Surrogate-model predictions

ML-estimated r²SCAN+rVV10 gives the calcium molybdate (101)/barium selenide (100) interface a work of separation (WoS) of 0.71 J m⁻².

ML-estimated r²SCAN+rVV10 predicts that I4/m Nb4N5(001) on Fm-3m CaSe(100) (remark: this method failed a lab check: work of separation) has a work of separation (WoS) of 0.78 J m⁻².